Machine-learning estimates, not calculations

When fcc Au(110) with a bcc Cr(100) overlayer is calculated with ML-r²SCAN+rVV10, the work of separation per unit area is 3.6 J/m2. When Cmcm LaRh(010) on Im-3m V(100) is calculated with ML-r²SCAN+rVV10, the work of separation per unit area is 2.48 J/m2.